{"formula": "Zn(10-10)/ML SnS contact", "xc": "ML-r2SCAN+rVV10", "unrelaxed work of separation [J/m²]": 0.52}